Machine-learning estimates for possibly hypothetical materials (not first-principles results)

non-crystalline Te₇₉In₁₄Ge₇ by ML-r2SCAN+rVV10 (remark: a learned potential made the glass) -> density 5.70 g/cm³
Lu3TaNb2O12 (C2/c), Nb and Ta on each other's sites, charge: 0 by ML-r2SCAN -> energy to exchange two nearby atoms 0.34 eV